Rough figures, taken from calculations and perturbed at random

Compound  Symmetry  System  Functional  Remark  Result
monoclinic hafnium oxide  P2₁/c  Si at the Hf position neighboring Si at the Hf position (Si_Hf–Si_Hf)  approximate HSE06 hybrid DFT  some electrons of Si_Hf–Si_Hf(-4) may be the host's own; Si_Hf–Si_Hf(-4) may not be converged  transition level above valence band (-2/-4) 5.25 eV
α-alumina  -  O vacancy defect neighboring Y at the Al position (v_O–Y_Al)  approximate HSE06 hybrid DFT  -  binding energy (positive if they attract) (between neutral defects) 1.24 eV
AlN (aluminum nitride)  -  Al vacancy defect neighboring Ge at the Al position (v_Al–Ge_Al)  approximate HSE06 hybrid DFT  -  transition level above valence band (+2/+1) -0.13 eV
4H-silicon carbide  P6₃mc  As at the Si position neighboring As at the Si position (As_Si–As_Si)  approximate HSE06 hybrid DFT  -  binding energy (positive if they attract) (Fermi level at mid-gap) -0.58 eV